Cs₂RbK₆P₃ (cesium rubidium potassium phosphide) [P3̄m1]
functional: ML-r2SCAN+rVV10
mean linear thermal expansion at 300 K: 31.1 ppm/K

Ca₂CrWO₆ (calcium chromium tungsten oxide) [P2₁/c]
functional: ML-r2SCAN+U
mean linear thermal expansion at 300 K: 7.8 ppm/K

Cs₅Nd₄Si₄O₁₆F [P3m1]
functional: ML-r2SCAN, quasi-harmonic to first order
mean linear thermal expansion at 300 K by r2SCAN: 9.7 10⁻⁶/K

CHB [P4/nmm]
functional: ML-r2SCAN+rVV10, quasi-harmonic to first order
mean linear thermal expansion at 300 K by r2SCAN: 11.5 10⁻⁶/K

Li-Sn compound LiSn₂ [I4/mcm]
functional: ML-r2SCAN meta-GGA
mean linear thermal expansion at 300 K: 27.8 ppm/K

Rh-Ti-Al compound Rh₂TiAl [Fm3̄m]
functional: ML-r2SCAN meta-GGA
mean linear thermal expansion at 300 K: 9.0 ppm/K

terbium orthophosphate (TbPO₄) [I4₁/a]
functional: ML-r2SCAN, quasi-harmonic to first order
mean linear thermal expansion at 300 K by r2SCAN: 6.3 10⁻⁶/K

Fe-Au compound FeAu [Fd3̄m]
functional: ML-r2SCAN, quasi-harmonic to first order
mean linear thermal expansion at 300 K by r2SCAN: 15.7 10⁻⁶/K

Al₂Ti₅Si₂N₁₀ [P3̄m1]
functional: ML-r2SCAN, quasi-harmonic to first order
mean linear thermal expansion at 300 K by r2SCAN: 6.8 10⁻⁶/K

BiGaO₃ (bismuth gallium oxide) [P2₁/c]
functional: ML-r2SCAN, quasi-harmonic to first order
mean linear thermal expansion at 300 K by r2SCAN: 6.8 10⁻⁶/K

ThTi₅SnO₁₄ (thorium titanium tin oxide) [C2]
functional: ML-r2SCAN meta-GGA
mean linear thermal expansion at 300 K: 6.7 ppm/K

TeGeO₄ [P4̄3m]
functional: ML-r2SCAN, quasi-harmonic to first order
mean linear thermal expansion at 300 K by r2SCAN: 7.5 10⁻⁶/K